Learned estimates of DFT results for known or invented materials (not calculations):

Q: What does ML-r2SCAN with HSE06's shift give for amorphous BaCaBON (32.8 at.% Ba, 14 at.% Ca, 7 at.% B, 24.5 at.% O and 21.8 at.% N) (remark: a learned potential made the glass; this method failed a lab check)?
A: The estimated optical band gap E_g from the Tauc plot is 2.49 eV.

Task: estimate the ML-r2SCAN+rVV10 result for hexagonal Hf(0001) on a monoclinic LaVO4(001) substrate (remark: this method failed a lab check).
Answer: ideal work of separation 2.56 J m-2

Q: What does ML-r2SCAN+rVV10 give for bilayer NbTe2 (remark: this method failed a lab check)?
A: The W_sep is 0.452 J m-2.

Q: What does ML-r2SCAN+rVV10 give for Ti3Ni4As4 (space group Pm, no. 6)?
A: The estimated VBM–CBM gap is 0.00 eV.

Q: What does ML-r2SCAN with HSE06's shift give for amorphous Fe84Ba16 oxide (remark: a learned potential made the glass; this method failed a lab check)?
A: The estimated optical band gap E_g from the Tauc plot is 3.95 eV.

Task: estimate the ML-r2SCAN result for the (110) surface of Mg3Ta2N4 (space group Pmn21).
Answer: electron work function 3.39 eV

Task: estimate the ML-r2SCAN result for CsYW2O8 (space group P-3m1, no. 164).
Answer: effective mass of a hole (m*_h) 4.7 mₑ

Task: estimate the ML model of the study of a defect (r2SCAN, against HSE06's band edges) result for the H_i defect in SnNbO4 (space group Cm, no. 8) (remark: further charges may be stable).
Answer: formation energy of the defect with the Fermi level at mid-gap, under growth conditions that favour it 0.55 eV

Q: What does ML-r2SCAN give for Zn3Ge2O7 (space group Cmc21, no. 36) (at 300 K)?
A: The monoisotopic lattice thermal conductivity is 6.5 W/m-K.

Task: estimate the ML-r2SCAN result for Au5S6 (space group C2/m, no. 12).
Answer: heat of formation -0.01 eV/atom

Q: What does ML-r2SCAN, quasi-harmonic to first order give for PdTe (space group P63/mmc)?
A: The r²SCAN orientation-averaged coefficient of linear thermal expansion at room temperature is 14.9 ppm/K.

Task: estimate the ML-r2SCAN result for NaCa3(H2TaO4)(TaO4)2 (space group C2/c, no. 15).
Answer: conduction-band effective mass 2.9 mₑ

Task: estimate the ML-r2SCAN+rVV10 result for P63/mmc MoS2(0001) on R-3m Al4C3(0001) (remark: this method failed a lab check).
Answer: ideal work of separation 0.49 J m-2

Q: What does ML-RPBE give for ScTa2C2(1 1 -1) surface (space group C2/c, no. 15)?
A: The OH adsorption energy (RPBE) is -2.10 eV.

Q: What does ML-r2SCAN give for TiSn3O8(1 0 0) surface (space group Pmm2, no. 25) (from the bulk band edges)?
A: The ionisation energy is 8.05 eV.

Q: What does ML-r2SCAN with HSE06's shift give for amorphous tin zinc tungsten oxide (Zn/(Sn+Zn+W) = 0.3, W/(Sn+Zn+W) = 0.15) (remark: a learned potential made the glass; this method failed a lab check)?
A: The estimated optical band gap E_g from the Tauc plot is 3.12 eV.

Q: What does ML-HSE06 give for the (100) surface of MgGa2O4 (space group Fd-3m) (from the bulk band edges)?
A: The ionisation energy is 7.64 eV.

Task: estimate the ML-r2SCAN result for KMg5InO7 (space group P2/m, no. 10).
Answer: effective mass of a hole (m*_h) 2.55 mₑ

Task: estimate the ML-DD-r2SCANH with spin-orbit coupling result for BH3C2NCl7 (space group C2/c).
Answer: estimated VBM–CBM gap 7.22 eV

Q: What does ML-r2SCAN with HSE06's shift give for amorphous titanium lanthanum oxide (La/(Ti+La) = 0.43) (remark: a learned potential made the glass; this method failed a lab check)?
A: The estimated optical band gap E_g from the Tauc plot is 4.43 eV.

Task: estimate the ML-r2SCAN+rVV10 result for Ag2ZnIn (space group Fm-3m, no. 225).
Answer: shear modulus of elasticity 18.1 GPa

Q: What does ML-r2SCAN+rVV10 give for Os(0001) in contact with SiO2(101) (α-cristobalite type) (remark: this method failed a lab check)?
A: The ideal work of separation is 0.41 J m-2.

Task: estimate the ML-r2SCAN result for amorphous Fe50Co29B21 (remark: a learned potential made the glass; the modulus is about 15% above a fully relaxed glass's).
Answer: Young's modulus (Y) 180 GPa

Task: estimate the ML-r2SCAN result for Ga3Nb on amorphous ZrO2 (remark: a learned potential made the glass).
Answer: unrelaxed work of separation 0.92 J m-2